{"compound": "PbBLuO₆", "space_group": "P3̄1c", "method": "ML-r2SCAN+U shifted to the HSE06 gap", "birefringence at long wavelengths": 0.117}
{"compound": "RbTh₂N₃", "space_group": "P2₁/c", "method": "ML-r2SCAN shifted to the HSE06 gap", "birefringence at long wavelengths": 0.190}
{"compound": "Rb2In2Te3Se", "space_group": "C2", "method": "ML-r2SCAN+rVV10 shifted to the HSE06 gap", "birefringence at long wavelengths": 0.171}
{"compound": "La₃TbN₄", "space_group": "P2/c", "method": "ML-r2SCAN shifted to the HSE06 gap", "birefringence at long wavelengths": 0.030}
{"compound": "Rb₂NiCo₂Se₄", "space_group": "Fmmm", "method": "ML-r2SCAN shifted to the HSE06 gap", "birefringence at long wavelengths": 0.34}
{"compound": "CoTeO₃F₂", "space_group": "Cmcm", "method": "ML-r2SCAN+U shifted to the HSE06 gap", "birefringence at long wavelengths": 0.132}
{"compound": "SnP₂Se₄", "space_group": "R3̄m", "method": "ML-r2SCAN+rVV10 shifted to the HSE06 gap", "birefringence at long wavelengths": 0.71}
{"compound": "InMo2O7F", "space_group": "P21212", "method": "ML-r2SCAN shifted to the HSE06 gap", "birefringence at long wavelengths": 0.111}
{"compound": "PbRuO₄", "space_group": "I4₁md", "method": "ML-r2SCAN shifted to the HSE06 gap", "birefringence at long wavelengths": 0.30}
{"compound": "SiTeSe₄", "space_group": "C2/m", "method": "ML-r2SCAN+rVV10 shifted to the HSE06 gap", "birefringence at long wavelengths": 0.95}
{"compound": "LaLuTe₃", "space_group": "Cmcm", "method": "ML-r2SCAN shifted to the HSE06 gap", "birefringence at long wavelengths": 0.080}
{"compound": "KFeAs", "space_group": "P4/nmm", "method": "ML-r2SCAN+rVV10 shifted to the HSE06 gap", "birefringence at long wavelengths": 0.82}
{"compound": "K₂LiMnS₄", "space_group": "C2/m", "method": "ML-r2SCAN+U shifted to the HSE06 gap", "birefringence at long wavelengths": 0.191}
{"compound": "Rb₂ZnGeBr₆", "space_group": "R3̄", "method": "ML-r2SCAN+rVV10 shifted to the HSE06 gap", "birefringence at long wavelengths": 0.037}
{"compound": "Cs₂NaScAs₂", "space_group": "Ibam", "method": "ML-r2SCAN+rVV10 shifted to the HSE06 gap", "birefringence at long wavelengths": 0.142}
{"compound": "Zr₃Br₄Cl₂", "space_group": "P3m1", "method": "ML-r2SCAN+rVV10 shifted to the HSE06 gap", "birefringence at long wavelengths": 0.88}
{"compound": "BiGaV₂O₈", "space_group": "P3̄m1", "method": "ML-r2SCAN shifted to the HSE06 gap + SOC", "birefringence at long wavelengths": 0.082}
{"compound": "Mg₇BiTeAs₇Se₂₄", "space_group": "P2₁", "method": "ML-r2SCAN+rVV10 shifted to the HSE06 gap", "birefringence at long wavelengths": 0.163}
{"compound": "CaTeO3", "space_group": "P21/c", "method": "ML-r2SCAN shifted to the HSE06 gap", "birefringence at long wavelengths": 0.107}
{"compound": "Ba₇SrCd₈Sb₇AsH₈", "space_group": "P1̄", "method": "ML-r2SCAN shifted to the HSE06 gap", "birefringence at long wavelengths": 0.119}
{"compound": "C2H5Cd2N5O8S2", "space_group": "P-1", "method": "ML-r2SCAN shifted to the HSE06 gap", "birefringence at long wavelengths": 0.106}
{"compound": "MgCdAg2As2O6", "space_group": "P1", "method": "ML-r2SCAN shifted to the HSE06 gap", "birefringence at long wavelengths": 0.118}
{"compound": "Sr2LaGaO5", "space_group": "Ima2", "method": "ML-r2SCAN shifted to the HSE06 gap", "birefringence at long wavelengths": 0.0244}
{"compound": "ordered Ba₀.₆Sr₀.₄GaBO₃F₂", "space_group": "R3̄", "method": "ML-r2SCAN shifted to the HSE06 gap", "birefringence at long wavelengths": 0.0250}